Estimated by a model fitted to DFT

At the estimated HSE06 level, the Si_O-Zn_Ga complex in β-Ga2O3 (remark: shallow levels aren't counted) shows a location of ε(+1/-1) above the valence band edge of 3.03 eV. According to ML-HSE06, gold replacing a germanium atom next to a Co_i interstitial in SiGe, ordered as zinc blende (the real alloy is random) (remark: shallow levels aren't counted) has a thermodynamic 0/-1 level above the valence band of 0.72 eV. At the ML-predicted HSE06 level, the nearest-neighbour pair of interstitial F and Mg occupying one Ca site in fluorite CaF2 (remark: shallow levels aren't counted) shows a +1/0 level, VBM-referenced of 1.08 eV. At the estimated HSE06 level, Ga replacing a W atom paired with Sr on the W site in 2H-WS2 (remark: shallow levels aren't counted) shows a position of the -2/-3 level above the VBM of 0.95 eV.